| Crystal | Symmetry | System | Method | Remark | Result |
|---|---|---|---|---|---|
| PtSe3Y4 | Cmmm | neutral vacant Pt site, platinum chemical potential at its upper limit | ML-r2SCAN+rVV10 | - | energy of formation 3.0 eV |
| W2HfO6 | P42/mnm | - | ML-r2SCAN+U | - | bulk modulus 247 GPa |
| In4KO4Te3Tl | C2/m | - | ML-DFT-r2SCAN | - | rigidity modulus 14 GPa |
| LiO6SeW | P-31c | - | ML-DFT-r2SCAN | - | E_form -1.6 eV atom⁻¹ |
| CeFRbSe2 | P21/m | vacancy-mediated Rb self-diffusion, ion charge: 1, path: the easiest | ML-HSE06 on a learned potential's paths | - | migration barrier 0.6 eV |
| BaSnxTi1−xO3 (x = 0.5)/KxNa1−xTaO3 (x = 0.5) heterostructure, strained to BaSn0.5Ti0.5O3 (001) | - | - | an ML model of a dielectric-dependent hybrid with spin–orbit coupling | this method failed a lab check | Ec(K0.5Na0.5TaO3) - Ec(BaSn0.5Ti0.5O3) -0.9 eV |
| film of GaS (0001) [P63/mmc] on ZnO (11-20) [P63mc] | - | - | ML-r2SCAN+rVV10 with HSE06 band edges | - | Ev(GaS) - Ev(ZnO) 0.6 eV |
| CdCu2O2Se2Si | Fmm2 | evaluated at temperature T = 300 K | ML-DFT-r2SCAN | - | lattice thermal conductivity κ_pure of isotopically pure material 1.7 W m⁻¹ K⁻¹ |
| Al2Cu2Se3Te | C2 | N substituting for Se | ML-r2SCAN with HSE06 band edges | further charges may be stable | (0/-) defect level above the top of the valence band 0.1 eV |
| GdTa3O9 | P21/m | - | ML-DFT-r2SCAN | - | E_form -3.3 eV atom⁻¹ |
| PtTaBi2 | P-3m1 | (01-11) surface | ML-DFT-r2SCAN | - | specific surface energy 0.6 J m-2 |
| InP/In0.25Al0.75As0.3125Sb0.6875 heterostructure, strained to InAs (110) | - | - | ML-HSE06 with spin–orbit coupling | this method failed a lab check | Ec(In0.25Al0.75As0.3125Sb0.6875) - Ec(InP) 1.0 eV |
| CaGe4Mg2Sr2Y | C2/m | - | ML-DFT-r2SCAN | - | rigidity modulus 38 GPa |
| FrP5 | Pmc21 | - | ML-r2SCAN+rVV10 | - | effective mass of electrons 0.8 m0 |
| AlMoSc | P-62m | - | ML-DFT-r2SCAN | - | rigidity modulus 54 GPa |
| BiO3Sr5 | I4132 | - | ML-DFT-r2SCAN | - | E_form -2.2 eV atom⁻¹ |